Surrogate-model predictions

* ZnTe (F-43m), Au(i), q = +1, zinc-blende: ML-estimated r2SCAN migration barrier 0.38 eV
* crystalline InGaZnO4, with Ga and Zn ordered in rows, Hf on Zn's site next to Si on Ga's site: surrogate HSE06 energy gain upon Hf_Zn(+2) + Si_Ga(+1) → Hf_Zn–Si_Ga(+3) -0.4 eV
* polar orthorhombic HfO2, vacancy left by a missing O atom immediately neighbouring N occupying one O site: ML-predicted HSE06 reaction energy gain for N_O(-1) + v_O(0) → N_O–v_O(-1) 0.12 eV
* rutile (TiO2), nearest-neighbor pair of an extra, interstitial Li atom and substitutional O on the Ti sublattice: estimated HSE06 (remark: shallow levels aren't counted) +1/0 level, VBM-referenced 2.51 eV
* SiGe (F-43m), Ni atom at an interstitial site, q = +2, ordered zinc-blende: surrogate r2SCAN diffusion barrier 0.62 eV
* 4H-SiC, Ni on the Si sublattice paired with O substituting for C at nearest-neighbour distance: estimated HSE06 (remark: shallow levels aren't counted) +1/0 ionization level above the VBM 1.03 eV
* zinc-blende GaAs, substitutional Ta on the Ga site with the As interstitial as its nearest neighbour: ML-predicted HSE06 binding energy (positive if they attract) (Fermi level at the valence band's top) -0.28 eV
* β-Si3N4, Sc on Si's site next to interstitial Si: surrogate HSE06 (remark: shallow levels aren't counted) ε(+3/+1) above the valence band maximum 0.11 eV
* GeO2, -1 state of interstitial H atoms, rutile: ML-estimated r2SCAN migration barrier 0.68 eV
* SnO (P4/nmm), Ag on interstitial sites in the +2 charge state, tetragonal: estimated r2SCAN migration energy 0.55 eV
* 2H-AlN, first-neighbour pair formed by the O_N substitutional defect and the B-on-Al substitution: ML-predicted HSE06 binding energy of the pair in charge state -1 0.9 eV
* zinc-blende ZnS, Cu_Zn-Y_Zn complex: ML-HSE06 binding energy (Fermi level at mid-gap) 0.57 eV
* zinc-blende AlAs (F-43m), 1NN complex of Zr occupying one Al site with a single Ge atom replacing Al: ML-estimated HSE06 (remark: shallow levels aren't counted) thermodynamic +2/+1 level above the valence band 1.44 eV
* cubic diamond (C), extra, interstitial K atom beside interstitial H: surrogate HSE06 (remark: shallow levels aren't counted) ε(+1/0) above the valence band maximum 2.34 eV
* YF3 (Pnma), Bi(i)^+5, orthorhombic: ML-predicted r2SCAN long-range migration barrier 2.34 eV
* h-BN (P63/mmc), single Ta atom replacing B in the first coordination shell of substitutional Cd on the B site: estimated HSE06 (remark: shallow levels aren't counted) +1/0 charge-state transition energy above the VBM 3.1 eV